ML estimates.

At the ML-r²SCAN+U shifted to the HSE06 gap level, BaSrCa6C8O24 (space group P3m1, No. 156) shows a refractive index n_c at 589 nm of 1.6.
According to ML-r²SCAN+U shifted to the HSE06 gap, LiGaCa4O8 (space group I-4, No. 82) has a refractive index n_c at 589 nm of 1.9.
According to ML-r²SCAN+rVV10 shifted to the HSE06 gap, LiScOS (space group P3m1, No. 156) has a refractive index n_c at 589 nm of 2.2.
At the ML-r²SCAN+U shifted to the HSE06 gap level, MgAlCrO4 (space group Imma) shows a refractive index n_c at 589 nm of 1.9.
According to ML-r²SCAN+rVV10 shifted to the HSE06 gap, LiHgSbI6 (space group P312, No. 149) has a refractive index n_c at 589 nm of 3.1.
At the ML-r²SCAN shifted to the HSE06 gap level, CsRa(CO3)F (space group P-6m2, No. 187) shows a refractive index n_c at 589 nm of 1.6.
At the ML-r²SCAN+rVV10 shifted to the HSE06 gap level, S11H12ClN (space group P21, No. 4) shows a refractive index n_c at 589 nm of 1.9.
At the ML-r²SCAN shifted to the HSE06 gap level, K7SrBi2In15O30 (space group R32) shows a refractive index n_c at 589 nm of 2.0.